Slide 4: K2NbCl5 at a glance
ML-estimated volume per atom: 27.0 Å³

Slide 4: CsHgN<sub>3</sub>S<sub>3</sub>Zr<sub>3</sub> at a glance
ML-estimated volume per atom: 20.8 Å³

Slide 4: Ce<sub>0.25</sub>La<sub>0.75</sub> at a glance
ML-estimated volume per atom: 38.0 Å³